Within ML-r2SCAN, NbO(AsO₄) (P3m1) (remark: without LO-TO splitting) is found to have a highest optical phonon frequency at Γ of 1017 cm^-1.